Estimates for ideal, clean interfaces

Q: What does ML-r2SCAN+rVV10 give for a FeAl$_3$Si$_2$ (100) (Pbcn)/NiAs (10$\bar{1}$1) (P6$_3$/mmc) junction?
A: The interfacial work of separation is 2.41 J/m².

Q: What does ML-r2SCAN+rVV10 give for a Cr$_5$B$_3$ (001) (I4/mcm)/TiTc (111) (Pm$\bar{3}$m) junction?
A: The interfacial work of separation is 5.4 J/m².

Q: What does ML-r2SCAN+rVV10 give for the La (001)/Ru-terminated RuSi (111) (caesium chloride type) interface (remark: this method has passed no lab check, and failed one on pairs that react)?
A: The interfacial work of separation is 3.75 J/m².

Q: What does ML-r2SCAN+rVV10 give for a NbIr$_3$ (111) (Pm$\bar{3}$m)/Co (111) (Fm$\bar{3}$m) junction?
A: The interfacial work of separation is 4.64 J/m².

Task: estimate the ML-r2SCAN+rVV10 result for a Cs$_2$TeCl$_6$ (111) (Fm$\bar{3}$m)/SbI$_3$ (0001) (R$\bar{3}$) junction.
Answer: interfacial work of separation 0.19 J/m²

Task: estimate the ML-r2SCAN+rVV10 result for Fm-3m RbI(100) on P63mc AlN(11-20).
Answer: interfacial work of separation 0.41 J/m²

Task: estimate the ML-r2SCAN+rVV10 result for P42/mnm TaO2(100) on R-3c Cr2O3(0001) (remark: this method failed a lab check: work of separation).
Answer: interfacial work of separation 0.94 J/m²

Task: estimate the ML-r2SCAN+rVV10 result for an Ir$_3$Si (001) (I4/mcm)/W (100) (Pm$\bar{3}$n) junction.
Answer: interfacial work of separation 6.96 J/m²

Task: estimate the ML-r2SCAN+rVV10 result for a FeNi (101) (P4/mmm)/KLaS$_2$ (10$\bar{1}$4) (R$\bar{3}$m) junction (remark: this method failed a lab check: work of separation).
Answer: interfacial work of separation 1.27 J/m²

Q: What does ML-r2SCAN+rVV10 give for a Sn (110) (I4$_1$/amd)/Cu$_3$Au (100) (Pm$\bar{3}$m) junction?
A: The interfacial work of separation is 2.3 J/m².

Q: What does ML-r2SCAN+rVV10 give for a GaP (110) (F$\bar{4}$3m)/Ca$_3$VN$_3$ (001) (Cmcm) junction?
A: The interfacial work of separation is 1.4 J/m².

Q: What does ML-r2SCAN+rVV10 give for a HfC (100) (Fm$\bar{3}$m)/SnF$_4$ (001) (I4/mmm) junction (remark: this method failed a lab check: work of separation)?
A: The interfacial work of separation is 1.3 J/m².